Estimates, from a fitted model

Columns: ML-estimated static dielectric constant; ML-estimated thermal conductivity [W/(m K)]; ML-estimated bulk modulus [GPa]
cubic SbO2F (Pm-3m, #221): 14, 12.0, 65
cubic MgNiO2 (Fm-3m, #225): 10, 22.4, 170
Nd0.87La1.13Zr2O7: 28, 1.51, 160
orthorhombic GdGeNbO6 (Pnma, #62): 21, 2.73, 150
Ba0.48Sr0.52TiO3: 648, 4.22, 150
ZrMo0.4Te1.6O8: 23, 3.31, 78
NaY(SiO3)2: 7.9, 3.75, 90
TiZn3P2O10: 10, 2.25, 100